Throughout this document, values are a machine-learned model's estimates of what the named functional would produce, not calculations or measurements. Some random noise has been added.

Next is rock salt-structured NbN(110) covered first with O at a dose of 9.7e14 cm^-2 and then with W(110) (remark: this method has passed no lab check, and failed one on pairs that react), where surrogate r2SCAN+rVV10 puts the relaxed work of adhesion at 1.22 J/m^2.
Method: surrogate hybrid DFT (HSE06); property: binding energy (positive if they attract) (between neutral defects); structure: B at the Ge position adjacent to Na at the Ge position in zincblende SiGe (an ordered alloy); value: about 0.7 eV.
When the Mo(110)-on-HfO2(100) (polar orthorhombic hafnia type) interface carrying S at a dose of 1.3e15 cm^-2 (remark: not checked against measurements) is treated with surrogate DFT (r2SCAN), the impurity-modified work of separation is 0.10 J/m^2.
Checked the surrogate DFT (r2SCAN) work of separation for Al(001) in contact with TiO2(110) (rutile type) across an interface containing an amount of H equivalent to 0.92 ML (remark: not checked against measurements) and got 1.2 J/m^2.
Surrogate hybrid DFT (HSE06) association energy (positive means attraction) for neutral pair from neutral constituents for interstitial C next to interstitial Mn in zinc-blende SiGe (F-43m, an ordered alloy): 1.84 eV.
[surrogate hybrid DFT (HSE06)] The binding energy E_b (neutral defects, energy released on pairing) for a complex of a substitutional Sb impurity at the Ge site and a Sc interstitial defect in zinc-blende Si0.5Ge0.5 (an ordered alloy) is 0.36 eV.
Going by surrogate r2SCAN+rVV10, the separation energy per unit area (after relaxation, impurity kept on the side that minimizes the energy) for the Pt(111)/fluorite-structured CaF2(111) junction incorporating P impurities at 9.0e14 cm⁻² (remark: this method failed a lab check: a work of adhesion's change between two substrates) should be 0.3 J/m^2.
In surrogate DFT (r2SCAN), the dopant segregation energy associated with a single C interstitial at the TaC/SiGe(001) interface (remark: an idealized interface) is -2.5 eV.
Property: binding energy (positive if they attract) (between neutral defects); system: interstitial Co next to interstitial Zr in rutile SnO2 (P42/mnm); surrogate hybrid DFT (HSE06) value: about -0.20 eV.
The entry for Cl on O's site next to interstitial Cl in hexagonal La2O3 (P-3m1) records the surrogate hybrid DFT (HSE06) E_bind (neutral defects, positive if bound) as 3.0 eV.
